formula	theory	remark	result
a-Si0.45Al0.44Y0.07La0.04OxNy (N/(N+O) = 0.06)	ML-r2SCAN meta-GGA	a learned potential made the glass	predicted energy gap including band tails 3.86 eV
a-As9Ga24Ge25Se42	ML-r²SCAN+D3	a learned potential made the glass	predicted Eg excluding tail states 1.63 eV